Q: What does ML-DD-r²SCANH with spin-orbit coupling give for Sr7Ge4O15 [P21/c]?
A: The estimated energy gap is 6.82 eV.

Task: estimate the ML-HSE06 result for RbHg₃AsS₄Cl₂ [P6₃mc, No. 186].
Answer: estimated energy gap 2.90 eV

Task: estimate the ML-HSE06 result for Ba₂Pb₂SmCu₃O₈ [P3̄m1, No. 164] (remark: 4f levels left out).
Answer: estimated energy gap 2.45 eV

Q: What does ML-HSE06 give for C₁₄H₁₀SrO₆ [P2/c, No. 13]?
A: The estimated energy gap is 4.05 eV.

Q: What does ML-HSE06 give for CaLa3MgSb3O14 [Pbcm]?
A: The estimated energy gap is 4.27 eV.

Q: What does ML-HSE06 with spin-orbit coupling give for TlBi₃Te₂I₆ [Pc, No. 7]?
A: The estimated energy gap is 1.30 eV.

Task: estimate the ML-HSE06 result for Cu₂NiS₃ [Imm2, No. 44].
Answer: estimated energy gap 0.00 eV

Task: estimate the ML-GW (G₀W₀@r²SCAN) result for KSeBr3 [Pna21].
Answer: estimated energy gap 3.43 eV

Task: estimate the ML-HSE06 result for Ce4Mg12Sb13 [R-3c].
Answer: estimated energy gap 0.18 eV

Task: estimate the ML-GW (G₀W₀@r²SCAN) result for ordered In₂Si₀.₇₅Ge₀.₂₅Te [Cmce, No. 64].
Answer: estimated energy gap 0.91 eV

Q: What does ML-HSE06 give for Y₂GeO₅ [P2₁/c, No. 14]?
A: The estimated energy gap is 5.70 eV.

Task: estimate the ML-PBE0 result for Sr₃B₂O₆ [I4/mmm, No. 139].
Answer: estimated energy gap 5.66 eV

Task: estimate the ML-HSE06 result for Cu2Pd2Se [I4/mmm].
Answer: estimated energy gap 0.00 eV

Q: What does ML-HSE06 give for MgAsO2I [P21/m]?
A: The estimated energy gap is 3.54 eV.

Q: What does ML-DD-r²SCANH with spin-orbit coupling give for BaCa₂(PO₄)₂ [R3̄m, No. 166]?
A: The estimated energy gap is 9.20 eV.

Task: estimate the ML-HSEsol result for SrZn₂Te₃ [Imm2, No. 44].
Answer: estimated energy gap 1.92 eV

Q: What does ML-HSE06 give for Cs₂LiNiF₆ [C2/m, No. 12]?
A: The estimated energy gap is 3.16 eV.

Task: estimate the ML-HSE06 result for GaZr₂SbO₈ [Immm, No. 71].
Answer: estimated energy gap 3.71 eV

Task: estimate the ML-HSE06 result for Ra2CuO2Br [R-3m].
Answer: estimated energy gap 3.55 eV

Q: What does ML-DD-r²SCANH with spin-orbit coupling give for As₁₅Te₂Se₁₆Br₁₅ [P1, No. 1]?
A: The estimated energy gap is 1.52 eV.

Q: What does ML-HSE06+D3 give for Ag₂ZnPS₄ [Pmn2₁, No. 31]?
A: The estimated energy gap is 1.54 eV.

Q: What does ML-HSE06 give for Li₅GaF₈ [Cmmm, No. 65]?
A: The estimated energy gap is 9.37 eV.

Task: estimate the ML-HSE06 result for LiNbTeO₆ [R3, No. 146].
Answer: estimated energy gap 4.06 eV

Task: estimate the ML-DD-r²SCANH with spin-orbit coupling result for Zn₄TeSe₂O [P4̄m2, No. 115].
Answer: estimated energy gap 1.34 eV